{"formula": "PtPb4 contact to AlGaN2 (10-10)", "xc": "ML-r2SCAN", "interface energy [J/m²]": 1.8}
{"formula": "ZrRuSi contact to F-terminated diamond (110)", "xc": "ML-r2SCAN", "interface energy [J/m²]": -3.7}